crystal & space group & theory & 550 nm reflectance [%] \\
\hline
Sr2Ir12Sn7 & P-6, #174 & ML-DFT-r2SCAN & 53.0 \\
Bi4MgCu3 & P-3m1, #164 & ML-DFT-r2SCAN & 66.3 \\
Gd2Zr6Ta3V2Cu3 & P-3m1 & ML-DFT-r2SCAN & 56.6 \\
Ca2Li8Te & Immm, #71 & ML-DFT-r2SCAN & 58.0 \\
YCuGaAl2 & Imm2 & ML-DFT-r2SCAN & 55.8 \\
Ag4Se5 & P-1, #2 & ML-r²SCAN+rVV10 & 36.1 \\
Ta3Ni8Pd3Au4 & Cmme, #67 & ML-DFT-r2SCAN & 60.1 \\
Zn4In2Co3Sn2Mo3 & Imm2, #44 & ML-DFT-r2SCAN & 52.0 \\
TiCu6Ga6 & Immm & ML-DFT-r2SCAN & 56.1 \\
MnPdPt2 & P4/mmm, #123 & ML-DFT-r2SCAN & 61.0 \\
Y6PS3Se2 & C2/m & ML-r²SCAN+rVV10 & 45.3 \\
Sr2Ir3In & Cm, #8 & ML-DFT-r2SCAN & 49.7 \\
BaCaAu2Sb2 & P-3m1 & ML-r²SCAN+rVV10 & 52.4 \\
Ag4Se & I4/m, #87 & ML-DFT-r2SCAN & 48.1 \\
TbPt2Sn & F-43m, #216 & ML-DFT-r2SCAN & 56.0 \\
Y4NiIr2 & R-3m, #166 & ML-DFT-r2SCAN & 47.3 \\
GeBiO4 & I41/a, #88 & ML-r²SCAN+U+rVV10 & 14.0 \\
La2Co3Si & R-3m, #166 & ML-DFT-r2SCAN & 56.5 \\
Al3B & Cmcm & ML-DFT-r2SCAN & 72.3 \\
Ca3Ga6Si2As4 & Im-3m, #229 & ML-DFT-r2SCAN & 47.1 \\
Al2AuGe3 & Pnma & ML-DFT-r2SCAN & 55.1 \\
Sc17Ga9Ni6Ru5Pt4 & P3m1, #156 & ML-DFT-r2SCAN & 51.3 \\
Zn6Cu2Si & Fm-3m, #225 & ML-DFT-r2SCAN & 77.1 \\
Nb3AlC2 & P63/mmc & ML-DFT-r2SCAN & 58.5 \\